A fitted model's guesses for known or invented materials (not simulated directly):

Cu(001) on TiSi2(111) (C54 structure)
functional: ML-r2SCAN+rVV10
remark: this method failed a lab check
interfacial work of separation: 2.9 J m-2

Cr(110) deposited on Nb-terminated aluminium diboride-type NbB2(0001)
functional: ML-r2SCAN+rVV10
remark: this method failed a lab check
interfacial work of separation: 4.9 J m-2

CuPd(110) deposited on fluorite-type CoSi2(111)
functional: ML-r2SCAN+rVV10
remark: this method failed a lab check
interfacial work of separation: 3.7 J m-2

CuZn(110) on Mo2B(101) (CuAl2 structure)
functional: ML-r2SCAN+rVV10
remark: this method failed a lab check
interfacial work of separation: 3.6 J m-2

Pt(111) deposited on TiAl-terminated antiperovskite-type Ti3AlC(001)
functional: ML-r2SCAN+rVV10
remark: this method failed a lab check
interfacial work of separation: 5.0 J m-2

Zn(0001) deposited on HfO2(001) (baddeleyite type)
functional: ML-r2SCAN+rVV10
remark: this method failed a lab check
interfacial work of separation: 0.6 J m-2

Re(0001) deposited on anti-CdI2-type Nb2C(01−11)
functional: ML-r2SCAN+rVV10
remark: this method failed a lab check
interfacial work of separation: 4.6 J m-2

Ta(110) deposited on calcium hexaboride-type LaB6(111)
functional: ML-r2SCAN+rVV10
remark: this method failed a lab check
interfacial work of separation: 3.3 J m-2

Sn(100) deposited on calcium hexaboride-type LaB6(111)
functional: ML-r2SCAN+rVV10
remark: this method failed a lab check
interfacial work of separation: 0.9 J m-2

Au(111) on WSi2(101) (molybdenum disilicide structure)
functional: ML-r2SCAN+rVV10
remark: this method failed a lab check
interfacial work of separation: 2.7 J m-2

Ti(0001) deposited on Al-terminated 211 MAX-type Ta2AlC(0001)
functional: ML-r2SCAN+rVV10
remark: this method failed a lab check
interfacial work of separation: 4.2 J m-2

Sn(100) deposited on B-terminated aluminium diboride-type ZrB2(0001)
functional: ML-r2SCAN+rVV10
remark: this method failed a lab check
interfacial work of separation: 2.4 J m-2

Rh(001) deposited on FeB-type ZrSi(111)
functional: ML-r2SCAN+rVV10
remark: this method failed a lab check
interfacial work of separation: 5.0 J m-2

Pd(001) deposited on spinel-type MgGa2O4(001)
functional: ML-r2SCAN+rVV10
remark: this method failed a lab check
interfacial work of separation: 1.1 J m-2

TiAl(101) deposited on lithium metasilicate-type Li2SiO3(100)
functional: ML-r2SCAN+rVV10
remark: this method failed a lab check
interfacial work of separation: 0.6 J m-2

Cu3Au(111) deposited on wolframite-type MgWO4(010)
functional: ML-r2SCAN+rVV10
remark: this method failed a lab check
interfacial work of separation: 0.6 J m-2

Cd(0001) deposited on delafossite-type PtCoO2(11−20)
functional: ML-r2SCAN+rVV10
remark: this method failed a lab check
interfacial work of separation: 1.7 J m-2

Al(111) deposited on Ti-terminated orthorhombic perovskite-type CaTiO3(010)
functional: ML-r2SCAN+rVV10
remark: this method failed a lab check
interfacial work of separation: 1.3 J m-2

Na(110) deposited on scheelite-type CaMoO4(001)
functional: ML-r2SCAN+rVV10
remark: this method failed a lab check
interfacial work of separation: 0.6 J m-2

Ti(0001) deposited on fluorite-type CaF2(111)
functional: ML-r2SCAN+rVV10
remark: this method failed a lab check
interfacial work of separation: 0.8 J m-2

Pd(111) deposited on Co2Si-type Ni2Si(101)
functional: ML-r2SCAN+rVV10
remark: this method failed a lab check
interfacial work of separation: 4.0 J m-2

Cu(111) deposited on FeSi-type RhSi(110)
functional: ML-r2SCAN+rVV10
remark: this method failed a lab check
interfacial work of separation: 3.0 J m-2

Al3Sc(111) on W-ended WC(0001) (tungsten carbide structure)
functional: ML-r2SCAN+rVV10
remark: this method failed a lab check
interfacial work of separation: 4.0 J m-2

Mo(110) deposited on fluorite-type NiSi2(111)
functional: ML-r2SCAN+rVV10
remark: this method failed a lab check
interfacial work of separation: 3.9 J m-2

Hf(0001) deposited on TiO2(100) (rutile type)
functional: ML-r2SCAN+rVV10
remark: this method failed a lab check
interfacial work of separation: 2.9 J m-2

Cd(0001) deposited on rock salt-type KBr(110)
functional: ML-r2SCAN+rVV10
remark: this method failed a lab check
interfacial work of separation: 0.3 J m-2

CuAu(101) deposited on Pt-terminated delafossite-type PtCoO2(0001)
functional: ML-r2SCAN+rVV10
remark: this method failed a lab check
interfacial work of separation: 4.3 J m-2

Au(111) on Al-ended Ta2AlC(0001) (211 MAX structure)
functional: ML-r2SCAN+rVV10
remark: this method failed a lab check
interfacial work of separation: 3.3 J m-2

CuPd(110) on LaOCl(001) (matlockite structure)
functional: ML-r2SCAN+rVV10
remark: this method failed a lab check
interfacial work of separation: 0.6 J m-2

Mo(110) on Mo5Si3(101) (W5Si3 structure)
functional: ML-r2SCAN+rVV10
remark: this method failed a lab check
interfacial work of separation: 4.9 J m-2

CuPd(110) on Si3N4(10−10) (β-silicon nitride structure)
functional: ML-r2SCAN+rVV10
remark: this method failed a lab check
interfacial work of separation: 2.3 J m-2

La(001) on Sr-ended SrZrO3(101) (orthorhombic perovskite structure)
functional: ML-r2SCAN+rVV10
remark: this method failed a lab check
interfacial work of separation: 1.3 J m-2